Estimates, from a fitted model

Table. ML-estimated linear thermal expansion coefficient [ppm/K].
Ca0.08Ba0.92Gd2O4: 11.7
Co0.69Zn0.31O: 12.0
La2ZnO4: 11.7
Ba2ErNbO6 [Fm-3m]: 7.8
FK0.97Tl0.03: 33.6
strontium hexafluorozirconate: 7.5
HCr(SiO3)2 [C2/c]: 7.4
Y2ZrP3: 9.9